BaSiO4 (space group C2) / ML-HSE06 with spin-orbit coupling / estimated band-gap energy 5.72 eV
UCrGaPdN (space group R3m) / ML-HSE06 hybrid DFT / estimated band-gap energy 0.00 eV